{"compound": "SiGe(001) with a HfGe overlayer", "method": "ML-r²SCAN with HSE06 band edges", "remark": "this method failed a lab check", "φ_Bn [eV]": 0.58}